Estimates for ideal, clean interfaces

ML-predicted r²SCAN+rVV10 run on defect chalcopyrite ZnAl₂Te₄(100)/tetragonal BiOBr(001) interface finished: work of separation = 0.1 J/m²
ML-predicted r²SCAN+rVV10 run on MgCu2-type ScNi₂(110)/cubic PtAl(110) interface finished: work of separation = 4.4 J/m²
ML-predicted r²SCAN+rVV10 run on hexagonal MoC(101̄0)/FeB-type ZrGe(010) interface finished: work of separation = 3.5 J/m²
ML-predicted r²SCAN+rVV10 run on La(111) on CoSi2(111) (fluorite structure) (remark: this method has passed no lab check, and failed one on pairs that react) finished: work of separation = 3.5 J/m²
ML-predicted r²SCAN+rVV10 run on cubic YPd₃(110)/rhombohedral BaTiO₃(112̄0) interface (remark: this method failed a lab check: work of separation) finished: work of separation = 2 J/m²
ML-predicted r²SCAN+rVV10 run on Be(0001) on Sc2Si2O7(110) (thortveitite structure) (remark: this method failed a lab check: a work of adhesion's change between two substrates) finished: work of separation = 0.8 J/m²
ML-predicted r²SCAN+rVV10 run on CaF2-type NiSi₂(111)/tetragonal WSi₂(001) interface finished: work of separation = 2.7 J/m²
ML-predicted r²SCAN+rVV10 run on P63mc AlN(11-20) on F-43m SiC(110) finished: work of separation = 3 J/m²
ML-predicted r²SCAN+rVV10 run on monoclinic Pt₃Si(110)/CaF2-type NiSi₂(110) interface finished: work of separation = 3.1 J/m²
ML-predicted r²SCAN+rVV10 run on orthorhombic LaRh(010)/CuAu-I-type MnPt(001) interface finished: work of separation = 3 J/m²
ML-predicted r²SCAN+rVV10 run on film of Pd(111) on C(110) (diamond type) (remark: this method failed its lab check) finished: work of separation = 4.1 J/m²
ML-predicted r²SCAN+rVV10 run on P4/mmm PdHg(101) on Im-3m W(100) finished: work of separation = 3.5 J/m²